Estimates for ideal, clean interfaces

compound; theory; remark; work per unit area to separate the interface into two free surfaces [J m-2]
P63/mmc Sr(10-11) on R-3m RbHoS2(10-14); ML-predicted r2SCAN+rVV10; this method failed a lab check: work of separation; 0.94